ZrScLiS$_{4}$ (space group Imma) / ML-r²SCAN (remark: without LO-TO splitting) / highest Γ-point phonon frequency: 382 cm^-1
SrHAsO$_{3}$·H$_{2}$O (space group P2$_{1}$/c) / ML-r2SCAN+rVV10 (remark: without LO-TO splitting) / highest Γ-point phonon frequency: 3389 cm^-1